Estimates for ideal, clean interfaces

According to ML-estimated r2SCAN+rVV10, fcc Al(100) on tetragonal Ba2HfS4(001) (remark: this method failed a lab check: work of separation) has a work of separation per unit area of 0.66 J/m². At the ML-estimated r2SCAN+rVV10 level, hexagonal Tm(0001) on cubic Ir(111) shows a work of separation per unit area of 5.08 J/m². At the ML-estimated r2SCAN+rVV10 level, hexagonal Zn(0001) on tetragonal ZnSnAs2(110) (remark: this method failed a lab check: work of separation) shows a work of separation per unit area of 0.81 J/m². According to ML-estimated r2SCAN+rVV10, Ni(111) deposited on Ta-terminated tungsten carbide-type TaN(10−11) (remark: this method has passed no lab check, and failed one on pairs that react) has an interface separation energy of 4.58 J/m². According to ML-estimated r2SCAN+rVV10, hexagonal Pd2Si(0001) on hexagonal Tb(0001) has a work of separation per unit area of 3.75 J/m². At the ML-estimated r2SCAN+rVV10 level, α-MoGe2(001) on monoclinic CuAl(11-2) shows a work of separation per unit area of 3.26 J/m². According to ML-estimated r2SCAN+rVV10, P4/mmm CoPt(001) on P63mc AlN(10-10) (remark: this method failed a lab check: work of separation) has a work of separation per unit area of 2.59 J/m². At the ML-estimated r2SCAN+rVV10 level, orthorhombic Y3Ge5(001) on body-centered tetragonal In(101) shows a work of separation per unit area of 1.17 J/m². According to ML-estimated r2SCAN+rVV10, P42/mnm MnF2(110) on Cmc21 Ag2GeS3(110) has a work of separation per unit area of 0.5 J/m². According to ML-estimated r2SCAN+rVV10, rock-salt ErAs(100) on cubic Ge(100) (remark: this method failed a lab check: work of separation) has a work of separation per unit area of 1.37 J/m². According to ML-estimated r2SCAN+rVV10, monoclinic Nb2O5(001) on fergusonite GdNbO4(110) has a work of separation per unit area of 1.25 J/m². At the ML-estimated r2SCAN+rVV10 level, P-43m Cu3VSe4(100) on I4/mmm SnF4(001) shows a work of separation per unit area of 0.43 J/m². According to ML-estimated r2SCAN+rVV10, tetragonal Cr5B3(001) on C15 LuIr2(100) has a work of separation per unit area of 5.18 J/m². At the ML-estimated r2SCAN+rVV10 level, R-3m TlErS2(0001) on P-3m1 BaMg2P2(0001) shows a work of separation per unit area of 0.32 J/m². At the ML-estimated r2SCAN+rVV10 level, Fd-3m LuIr2(110) on Pm-3m MgAu(100) shows a work of separation per unit area of 3.33 J/m². According to ML-estimated r2SCAN+rVV10, cubic MgPd(110) on cementite-type Cr3C(011) has a work of separation per unit area of 3.54 J/m².